| crystal | functional | remark | Schottky barrier to the conduction band [eV] |
|---|---|---|---|
| 1L MoS₂/Ga(010) interface | ML-r²SCAN+rVV10 with HSE06 band edges | this method failed a lab check | 0.53 |